Surrogate-model predictions

Compound  Method  Interfacial work of separation [J/m²]
K(100) [Im-3m]/LaSe(100) [Fm-3m] junction  surrogate r2SCAN+rVV10  0.29